Values estimated by a neural network for real and hypothetical materials (not simulated directly).

| formula | space group | system | functional | result |
|---|---|---|---|---|
| β-calcium metal | - | dilute Ni impurity | ML-r²SCAN | impurity solution energy relative to its pure element 0.74 eV |
| PbCaCl<sub>4</sub> | C2/m, monoclinic | - | ML-r²SCAN+rVV10 | ΔE<sub>f</sub> -2.08 eV per atom |